# Machine-learning estimates (not calculations)

## Sc8MgC4 in C2/m
ML-r²SCAN results
plasma energy in r2SCAN: 1.70 eV

## phosphorus(010) [Cmce]/SrAu2O4(110) [I4_1/a] heterojunction
ML-r²SCAN+rVV10 with HSE06 band edges results
valence offset (film less substrate): 1.86 eV

## Hf in P6/mmm, dilute Pd solute
ML-r²SCAN results
heat of solution from its element: -0.34 eV

## amorphous Zn73Sn21Ga6 oxide
ML-r²SCAN+rVV10 results
remark: a learned potential made the glass
Young's modulus: 104 GPa